Surrogate-model predictions

formula & space group & system & theory & remark & result \\
\hline
sapphire (Al2O3) & - & single Re atom replacing Al directly beside a single Ga atom replacing Al & ML-predicted HSE06 & shallow levels aren't counted & thermodynamic charge transition level (-1/-2) from the valence band 7.11 eV \\
2H-WSe2 & P63/mmc & Mg substituting for W with Re substituting for W as its nearest neighbour & ML-predicted HSE06 & - & association energy for Mg_W(0) + Re_W(+1) → Mg_W–Re_W(+1) 0.31 eV \\